Machine-learning estimates for materials that may not exist:

Compound & Space group & System & Theory & Remark & Result \\
\hline
SnSe & No. 11 & Se$_{i}$ diffusion, path: the easiest & ML-r2SCAN on a learned potential's paths & - & migration barrier 0.38 eV \\
SnZnAg$_{2}$SeS$_{3}$ & No. 8 & Ag$_{i}$ diffusion, ion charge: 2, path: the easiest & ML-HSE06 on a learned potential's paths & - & migration barrier 0.16 eV \\
interface between VGe$_{2}$ and CdTe(001) & - & - & ML-DFT-r2SCAN & - & interface energy 1.12 J/m² \\
α-Ga(001) on top of rhombohedral YOF(0001) & - & - & ML-r2SCAN+rVV10 with HSE06 band edges & this method failed a lab check & electron barrier 2.82 eV \\
(111)-oriented BaBON surface & No. 14 & - & ML-DFT-r2SCAN & - & ionization energy 3.61 eV \\
SbTeI & No. 131 & - & ML-PBEsol+SOC & - & phonon-limited resistivity at 300 K 50 μΩ cm \\
amorphous Fe74Co14Nb6Zr6 & - & - & ML-DFT-r2SCAN & a learned potential made the glass & density 7.84 g/cm³ \\
Sc(0001)/monolayer GaS contact & - & - & ML-r2SCAN+rVV10 & - & unrelaxed work of separation 5.98 J/m² \\